Estimated by a model fitted to DFT

- Ir$_{2}$Si(010) (Pnma)/TaON(100) (P2$_{1}$/c): ML-r²SCAN+rVV10 (remark: this method failed a lab check: work of separation) work of separation W$_{sep}$ 1.47 J m-2
- P63/mmc Er(10-11) on P4/nmm BaHI(001): ML-r²SCAN+rVV10 (remark: this method failed a lab check: work of separation) work of separation W$_{sep}$ 0.6 J m-2
- PdGa(100) (P2$_{1}$3)/Zr$_{2}$InN(10$\bar{1}$0) (P6$_{3}$/mmc): ML-r²SCAN+rVV10 work of separation W$_{sep}$ 1.82 J m-2
- HoTl(100) (Pm$\bar{3}$m)/Co$_{2}$FeAl(100) (Fm$\bar{3}$m): ML-r²SCAN+rVV10 work of separation W$_{sep}$ 3.8 J m-2